Estimated by a model fitted to DFT

[ML-estimated HSE06] 4H-silicon carbide, Al_{Si}-N_{i} pair: Eb (EF at midgap, positive = bound) = 0.42 eV
[estimated HSE06] m-hafnium oxide, Mg_{Hf}-Te_{O} pair: Eb (neutral pair from neutral constituents, positive = bound) = 3.95 eV
[surrogate HSE06] sapphire (alumina), C_{O}-V_{Al} pair: Eb (C_{O}•• + V_{Al}′′′ ⇌ (C_{O}–V_{Al})′, positive = bound) = 4.04 eV